Learned estimates of DFT results for materials that may not exist (not calculations).

monoclinic SiTeS in P21/c
functional: ML-DFT-r2SCAN
clamped-ion dielectric permittivity ε(∞): 5.52